Surrogate-model predictions

monoclinic Ni3Sn4 (20-1) on a hexagonal MnAs (10-10) substrate by surrogate r2SCAN+rVV10 → work of separation 1.69 J m⁻²
Pmmn TaNi3(010) on R-3m NaHF2(11-20) by surrogate r2SCAN+rVV10 (remark: this method failed a lab check: work of separation) → work of separation 1.01 J m⁻²
hexagonal Ti (10-10) on a hexagonal Be (10-11) substrate by surrogate r2SCAN+rVV10 → work of separation 3.79 J m⁻²
Imma BaAg2(112) on Fm-3m Ag(100) by surrogate r2SCAN+rVV10 → work of separation 1.67 J m⁻²
γ′-Cu3Al (100) on an α-B6O (10-11) substrate by surrogate r2SCAN+rVV10 (remark: this method failed a lab check: work of separation) → work of separation 3.09 J m⁻²
cubic CoSi2 (111) on a cubic Laves phase ZrW2 (111) substrate by surrogate r2SCAN+rVV10 → work of separation 4.68 J m⁻²
NaTl-type LiGa (111) on a cubic Si (110) substrate by surrogate r2SCAN+rVV10 (remark: this method failed a lab check: work of separation) → work of separation 1.75 J m⁻²
Ru (0001) on Mo-ended SrMoO3 (001) by surrogate r2SCAN+rVV10 (remark: this method has passed no lab check, and failed one on pairs that react) → work of separation 3.02 J m⁻²
tetragonal Cu2CdSnS4 (001) on an orthorhombic AgCuS (110) substrate by surrogate r2SCAN+rVV10 → work of separation 0.6 J m⁻²
hexagonal Re (10-11) on a tetragonal VNi3 (101) substrate by surrogate r2SCAN+rVV10 → work of separation 5.73 J m⁻²
Cmmm BiTi8O7(010) on P63/mmc Tm(0001) by surrogate r2SCAN+rVV10 → work of separation 2.76 J m⁻²
P-421c Pd4S(110) on Fm-3m Al(100) by surrogate r2SCAN+rVV10 → work of separation 4.76 J m⁻²
cubic ZrRh3 (100) on a hexagonal MoSe2 (0001) substrate by surrogate r2SCAN+rVV10 (remark: this method failed a lab check: work of separation) → work of separation 1.7 J m⁻²
hexagonal ZrB2 (10-11) on a trigonal HfS2 (0001) substrate by surrogate r2SCAN+rVV10 (remark: this method failed a lab check: work of separation) → work of separation 0.79 J m⁻²
Ca(111) on ZrO2(110) (polar orthorhombic hafnia structure) by surrogate r2SCAN+rVV10 (remark: this method failed a lab check: a work of adhesion's change between two substrates) → work of separation 1.65 J m⁻²
α2-Ti3Al (20-21) on a cubic CoGa (110) substrate by surrogate r2SCAN+rVV10 → work of separation 4.06 J m⁻²